compound; space group; system; functional; remark; result
YbMg3Al4Ga3Si; #25; -; ML-DFT-r2SCAN; -; ΔHf -0.2 eV atom⁻¹
Ca2ZnAsN; #11; -; ML-HSE06 with spin-orbit coupling where it matters; -; electron effective mass 0.8 mₑ
Li2BeHgGa2As4 (114) surface; #115; -; ML-r2SCAN+rVV10; -; ionisation energy 4.7 eV
amorphous Ta91Nd9 oxide; -; -; ML-DFT-HSE06; a learned potential made the glass; estimated band gap Eg including band-tail states 4.6 eV
Nb2O2(Se2O5)(SeO3)2 (010) surface; #7; -; ML-DFT-r2SCAN; -; surface formation energy 0.6 J/m^2
Mg2Al3Cu6Ni; Cmcm; (130) surface; ML-DFT-r2SCAN; -; surface formation energy 1.5 J/m^2
C; #194; dilute substitutional B (B_{C}); ML-r2SCAN+rVV10; -; E_sol relative to the pure solute element 1.0 eV
ZnSiAsP; #24; W substituting for Zn (W_{Zn}); ML-DD-RSH-CAM; further charges may be stable; acceptor ionization energy (−/0) 1.7 eV
Mn6TeSeS4; Pbam; Te on Mn's site, in the growth that favours it most; ML-r2SCAN with HSE06 band edges; further charges may be stable; defect formation energy with EF halfway between the VBM and CBM 2.0 eV
film of YP(100) on ZnF2(101); -; -; ML-r2SCAN+rVV10 with HSE06 band edges; this method failed a lab check; n-type SBH 1.2 eV
amorphous H32C21N18Ga29 at 2.054 g/cm³; -; -; ML-r2SCAN+rVV10; a learned potential made the glass; formation energy -0.2 eV atom⁻¹
CaAl4O7; #4; -; ML-DFT-r2SCAN; -; K0 83 GPa